# Output of a DFT surrogate for possibly hypothetical materials

HfZrIn₃Ga₁₃Sn (P6̄2m) by ML-DFT (r2SCAN) => crystal binding energy relative to isolated atoms 3.19 eV/atom
Ru(0001) on TiAl-ended Ti3AlC(111) (antiperovskite structure) by ML-r2SCAN+rVV10 (remark: this method failed a lab check) => angle of contact 43 degrees
RbScCdSe3 (Cmcm), at 300 K by ML-r2SCAN+rVV10 => κ-weighted median phonon speed 1.70 km s⁻¹
CaZnAg₂Ga (Imm2) by ML-DFT (r2SCAN) => DOS at EF 0.416 per eV per atom